Approximate values: calculated results with some random noise added.

With the approximate HSE06 with spin–orbit coupling functional, the shift in the Schottky barrier for electrons for the gallium dopant replacing silicon at site 1 of atomic plane 3 (coordinated by 4 Si) at the interface between silicon and amorphous Ti<sub>0.50</sub>Si<sub>0.50</sub>, sample 7 works out to 0.54 eV.
In the case of interstitial P in the amorphous film of an a-Ti<sub>0.50</sub>(Si,Ge)0.50/Si<sub>0.5</sub>Ge<sub>0.5</sub> contact (site 1, 1 Ti, 2 Ge and 4 Si neighbors, sample 14), the shift in the Schottky barrier for electrons from approximate r2SCAN (VASP, unrelaxed, k points: 2) is 0.01 eV.
Approximate r2SCAN (VASP, relaxed) predicts the shift in the Schottky barrier for electrons for Ga for Si in plane 2 (site 1, with 1 Ge and 3 Si as neighbours) at a contact of amorphous Ti0.33(Si,Ge)0.67 on Si0.5Ge0.5, sample 4 to be about 0.24 eV.
For B for Si in the film (site 3, with 6 Ti and 1 Si as neighbours) at a contact of amorphous Ti0.50Si0.50 on Si, wide sample 8, approximate HSE06 with spin–orbit coupling gives the shift in the Schottky barrier for electrons as 0.14 eV.
We consider a-Ti<sub>0.50</sub>Si<sub>0.50</sub>/Si (wide contact sample 1, dopant: B_Si, plane 3, site 1, NN: 4 Si), for which the approximate HSE06 (VASP, unrelaxed, spin: True) shift in the Schottky barrier for electrons is 0.23 eV.
The approximate HSE06 with spin–orbit coupling shift in the Schottky barrier for electrons for the gallium dopant replacing silicon at site 1 of atomic plane 3 (coordinated by 4 Si) at the interface between silicon and amorphous Ti<sub>0.33</sub>Si<sub>0.67</sub>, sample 2 is 0.3 eV.
Within approximate r2SCAN (VASP, relaxed), the shift in the Schottky barrier for electrons for In for Si in plane 4 (site 1, with 2 Ge and 2 Si as neighbours) at a contact of amorphous Ti0.50(Si,Ge)0.50 on Si0.5Ge0.5, wide sample 7 comes to about 0.20 eV.
For the shift in the Schottky barrier for electrons for interstitial P in the amorphous film of an a-Ti<sub>0.62</sub>(Si,Ge)0.38/Si<sub>0.5</sub>Ge<sub>0.5</sub> contact (site 1, 4 Ti, 2 Ge and 1 Si neighbors, sample 4), the approximate r2SCAN (VASP, relaxed) value is 0.04 eV.
Result for interstitial Ga in the amorphous film of an a-Ti<sub>0.50</sub>(Si,Ge)0.50/Si<sub>0.5</sub>Ge<sub>0.5</sub> contact (site 1, 1 Ti, 2 Ge and 2 Si neighbors, sample 12), approximate r2SCAN (VASP, relaxed) level, shift in the Schottky barrier for electrons: -0.28 eV.
Next is substitutional Se on Ge site 3, coordinated by 1 Ti, 2 Ge and 1 Si, in atomic layer 1 of the Si<sub>0.5</sub>Ge<sub>0.5</sub>/amorphous Ti<sub>0.33</sub>(Si,Ge)0.67 interface (sample 2), where approximate r2SCAN (Ansatz, unrelaxed) puts the shift in the Schottky barrier for electrons at -0.74 eV.
At the approximate HSE06 with spin–orbit coupling level, the shift in the Schottky barrier for electrons for the antimony interstitial at site 2 (3 Ti and 6 Si neighbours) in an amorphous Ti<sub>0.50</sub>Si<sub>0.50</sub> contact layer on silicon (sample 1) is about 0.01 eV.
When As substituting for Si in atomic layer 1 of the interface between amorphous Pt<sub>0.50</sub>Si<sub>0.50</sub> and Si (site 1, coordinated by 2 Pt and 2 Si, sample 2) is treated with approximate r2SCAN (VASP, relaxed), the shift in the Schottky barrier for electrons is about -0.14 eV.
Q: What is the approximate HSE06 with spin–orbit coupling shift in the Schottky barrier for electrons for the As impurity occupying Si site 1 in layer 5 of an amorphous Ti<sub>0.50</sub>(Si,Ge)0.50 contact to Si<sub>0.5</sub>Ge<sub>0.5</sub> (3 Ge and 1 Si neighbors, wide sample 4)? A: -0.30 eV.
Note on Se substituting for Si at site 1, coordinated by 3 Ge and 1 Si, in an amorphous Ti<sub>0.50</sub>(Si,Ge)0.50 contact layer on Si<sub>0.5</sub>Ge<sub>0.5</sub> (wide sample 6): shift in the Schottky barrier for electrons with approximate r2SCAN (VASP, unrelaxed) is about -0.22 eV.
